Estimated by a model fitted to DFT

ML-r2SCAN+rVV10 predicts that Sr(001) on Al-ended Ti2AlN(0001) (211 MAX structure) (remark: this method has passed no lab check, and failed one on pairs that react) has an ideal work of separation of 1.3 J/m².
ML-r2SCAN+rVV10 predicts that β-Mo2N(100) on cubic VN(100) has an ideal work of separation of 3.9 J/m².